Surrogate-model predictions for materials that may not exist (not first-principles results):

| crystal | symmetry | method | remark | result |
|---|---|---|---|---|
| LiCuIn2Te4 | Pc | ML-r²SCAN+rVV10 and r²SCAN | - | mean longitudinal polar phonon 21.6 meV |
| VWO5 | P-3 | ML-r²SCAN+rVV10 | - | volume 12.9 Å³ per atom |
| monoclinic CaScAlS4 | Cc | ML-r²SCAN shifted to the HSE06 gap | - | onset of direct absorption at 1 per μm 3.25 eV |
| Pd5Se | Cmmm | ML-r²SCAN | - | elastic constant (C13) 141 GPa |
| LiNiTe3 | Cmc21 | ML-r²SCAN | - | cohesive energy 2.99 eV/atom |
| cubic SrMg5Zn2Pt2Rh2 | F-43m | ML-r²SCAN | - | elastic constant (C44) 39.1 GPa |
| amorphous Zr71Si23Hf6 oxide | - | ML-r²SCAN+rVV10 | a learned potential made the glass | mean bond length 2.051 Å |
| V4Si4Sn4GeIr | P4mm | ML-r²SCAN | - | states at Fermi level 0.350 per eV per atom |
| tetragonal Ba3As2PPt3O18 | P-4 | ML-r²SCAN | - | Debye temperature of the mean phonon frequency 744 K |
| monoclinic Ti4Ag5Au5Se10 | C2/m | ML-r²SCAN | - | width of hyperbolic range 0.001 eV |
| hexagonal ordered Hf0.875Ti0.125 | P-6m2 | ML-r²SCAN | - | longitudinal sound speed 3.90 km/s |
| SiSn2Au5 | I4/mmm | ML-r²SCAN | - | resistivity times mean free path along worst axis 14.1 ×10⁻¹⁶ Ω m² |
| hexagonal Ta12Al4Ga3P3C2 | P-6m2 | ML-r²SCAN | - | reflectance (450 nm) 49.5 % |
| tetragonal NbRhPdAu | I-4m2 | ML-r²SCAN | - | rms Fermi velocity 5.60 ×10⁵ m/s |
| tetragonal MgNiAg4 | P4mm | ML-r²SCAN | - | reflectance (650 nm) 71.7 % |
| monoclinic Ba5Mg2As4O2 | C2/m | ML-r²SCAN+SOC | - | conduction spin splitting coefficient α 0.0000 eV Å |